Estimates for ideal, clean interfaces

estimated r²SCAN+rVV10 predicts that cubic InAs (111)A on cubic InP (111)B has a work of separation per unit area of 2.19 J/m2.

estimated r²SCAN+rVV10 predicts that the Y-terminated aluminium diboride-structured YB2 (0001)/Ga (010) interface (remark: this method has passed no lab check, and failed one on pairs that react) has an interface separation energy of 2.59 J/m2.